Surrogate-model predictions

{"formula": "Cu3Au(110)/hexagonal Co(10-10) interface", "xc": "estimated r2SCAN+rVV10", "ideal work of separation [J/m2]": 3}
{"formula": "Ba4Ta2O9(0001)/CsBr(110) interface", "xc": "estimated r2SCAN+rVV10", "ideal work of separation [J/m2]": 0.6}
{"formula": "TlInS2(0001)/SrUO4(01-12) interface", "xc": "estimated r2SCAN+rVV10", "ideal work of separation [J/m2]": 0.3}
{"formula": "ZnO(10-10)/MnTe(10-12) interface", "xc": "estimated r2SCAN+rVV10", "ideal work of separation [J/m2]": 1.01}
{"formula": "Al(001) on CaSnO3(001) (orthorhombic perovskite structure)", "xc": "estimated r2SCAN+rVV10", "remark": "this method failed a lab check: a work of adhesion's change between two substrates", "ideal work of separation [J/m2]": 2.5}
{"formula": "TaTe4(100)/V3B4(112) interface", "xc": "estimated r2SCAN+rVV10", "ideal work of separation [J/m2]": 1.14}
{"formula": "CuAu(110)/Zr2Ni(211) interface", "xc": "estimated r2SCAN+rVV10", "ideal work of separation [J/m2]": 3.82}
{"formula": "SrSn(001)/KInTe2(211) interface", "xc": "estimated r2SCAN+rVV10", "remark": "this method failed a lab check: work of separation", "ideal work of separation [J/m2]": 0.72}
{"formula": "ErSb(100)/Ti5Al2C3(0001) interface", "xc": "estimated r2SCAN+rVV10", "ideal work of separation [J/m2]": 2.5}
{"formula": "HoTl(110)/TiO2(110) [P42/mnm] interface", "xc": "estimated r2SCAN+rVV10", "remark": "this method failed a lab check: work of separation", "ideal work of separation [J/m2]": 2.17}
{"formula": "orthorhombic perovskite-structured CaZrO3(001)/Au(111) interface", "xc": "estimated r2SCAN+rVV10", "remark": "this method failed a lab check: a work of adhesion's change between two substrates", "ideal work of separation [J/m2]": 0.86}
{"formula": "BiAlO3(11-20)/NiSi3P4(102) interface", "xc": "estimated r2SCAN+rVV10", "ideal work of separation [J/m2]": 1.98}
{"formula": "Fd-3m NdPt2(111) on Fm-3m LiF(100)", "xc": "estimated r2SCAN+rVV10", "remark": "this method failed a lab check: work of separation", "ideal work of separation [J/m2]": 0.61}
{"formula": "YRh2(111)/Pd7Se2(100) interface", "xc": "estimated r2SCAN+rVV10", "ideal work of separation [J/m2]": 3.77}
{"formula": "SnO2(100)/AgBr(110) interface", "xc": "estimated r2SCAN+rVV10", "ideal work of separation [J/m2]": 0.77}
{"formula": "MgCu2(110)/cubic GeTe(110) interface", "xc": "estimated r2SCAN+rVV10", "remark": "this method failed a lab check: work of separation", "ideal work of separation [J/m2]": 1.74}
{"formula": "CaAg(010)/TiAl3(112) interface", "xc": "estimated r2SCAN+rVV10", "ideal work of separation [J/m2]": 1.55}
{"formula": "SrHBr(001)/Ba2TiO4(10-1) interface", "xc": "estimated r2SCAN+rVV10", "ideal work of separation [J/m2]": 0.56}
{"formula": "R-3m Ti5Al2C3(0001) on Fm-3m TbTe(100)", "xc": "estimated r2SCAN+rVV10", "ideal work of separation [J/m2]": 2.14}
{"formula": "γ-LiAlO2-structured LiAlO2(100)/Ca(001) interface", "xc": "estimated r2SCAN+rVV10", "remark": "this method failed a lab check: a work of adhesion's change between two substrates", "ideal work of separation [J/m2]": 0.49}
{"formula": "Fd-3m SrPd2(111) on P21/c Ag2SiS3(001)", "xc": "estimated r2SCAN+rVV10", "remark": "this method failed a lab check: work of separation", "ideal work of separation [J/m2]": 1.69}
{"formula": "P41212 Ti5Si4(001) on Fm-3m TaC(100)", "xc": "estimated r2SCAN+rVV10", "ideal work of separation [J/m2]": 2.47}
{"formula": "NdB6(111)/Hf2S(0001) interface", "xc": "estimated r2SCAN+rVV10", "ideal work of separation [J/m2]": 3.39}
{"formula": "hexagonal BN(0001)/LiI(111) interface", "xc": "estimated r2SCAN+rVV10", "ideal work of separation [J/m2]": 0.27}